Surrogate-model predictions

Formula  Method  Interface separation energy [J/m2]
Nb(111) with a V3S(110) overlayer  estimated r2SCAN+rVV10  3.7
Ag2GeS3(010) with a SnSe2(0001) overlayer  estimated r2SCAN+rVV10  0.3